Surrogate-model predictions for possibly hypothetical materials (not simulated directly):

| Compound | Symmetry | Theory | Refractive index extrapolated to infinite wavelength |
|---|---|---|---|
| MgV2O2F8 | P-1 | ML-r2SCAN+rVV10 shifted to the HSE06 gap | 1.63 |